However they are worded, all statements below give machine-learned estimates of the named method's results, not calculations or measurements. Some random noise has been added.

Modelling Si-ended Mo₃Si(110) covered first with 1.62 ML of Cl and then with Pb(001) (remark: not checked against measurements) with ML-predicted r2SCAN meta-GGA, one finds that the work of adhesion (energy per area to part the interface into relaxed surfaces, leaving the impurity where the energy is lower) is 1.28 J/m^2.
At the ML-predicted HSE06 hybrid DFT level, the pairing energy (> 0 is attractive) for neutral pair from neutral constituents for the aluminum–strontium complex (Al_Ge–Sr_Si) in zinc-blende Si0.5Ge0.5 (an ordered alloy) is 1.4 eV.
The table lists the ML-predicted HSE06 hybrid DFT interstitial binding energy (relative to the existing neutral cluster and a distant neutral interstitial, positive if bound) for the defect in diamond-cubic Ge (Fd-3m) made by adding one C atom in an interstitial position to a monovacancy with one S substituted in its first shell as 3.4 eV.
The segregation energy per dopant atom obtained with ML-predicted r2SCAN meta-GGA for one Al atom in place of a host Si atom at the Si(110) face beneath a layer of YZn (relaxed from COD 1541248) (remark: an idealized interface) is -1.94 eV.
The entry for YF₃(111) covered first with 6.7e14 atoms/cm² of B and then with In(101) (remark: not checked against measurements) records the ML-predicted r2SCAN meta-GGA work of separation (relaxed separated slabs minus the joined interface, per unit area, with the impurity on its preferred side) as 0.3 J/m^2.
Note that the ML-predicted r2SCAN meta-GGA segregation energy (dopant energy at the best interface site minus that inside the semiconductor) for an interstitial Cr atom in the interfacial region of PtGe₂ (CaCl2 type)/Si(001) (remark: an idealized interface) is -1.2 eV.
